Estimates for ideal, clean interfaces

Task: estimate the estimated r2SCAN+rVV10 result for NaN3(01-12) [R-3m] on TiO2(101) [I4_1/amd].
Answer: work of separation 0.63 J/m²